Surrogate-model predictions

the ZnTiO$_3$ (10-14) [R-3]/LiTa$_3$O$_8$ (110) [C2/c] interface was studied in ML-estimated r²SCAN+rVV10, where its work of separation equals 1.08 J/m².
Within ML-estimated r²SCAN+rVV10, the W (110) [Im-3m]/Pd$_{20}$Te$_7$ (11-20) [R-3] interface is found to have a work of separation of 4.09 J/m².
Within ML-estimated r²SCAN+rVV10, Pm-3m BaSnO3(110) on Pm-3m CsPbF3(110) is found to have a work of separation of 1.15 J/m².
Within ML-estimated r²SCAN+rVV10, the Au (100) [Fm-3m]/ScPtSb (110) [F-43m] interface (remark: this method failed a lab check: work of separation) is found to have a work of separation of 2.25 J/m².